Surrogate-model predictions

I4/mmm Pt2Si(101) on Im-3m Ta(110) was studied in estimated r²SCAN+rVV10, where its separation work equals 4.1 J/m².

Pnma CaZrO3(010) on Pm-3m CsCl(100) was studied in estimated r²SCAN+rVV10, where its separation work equals 0.65 J/m².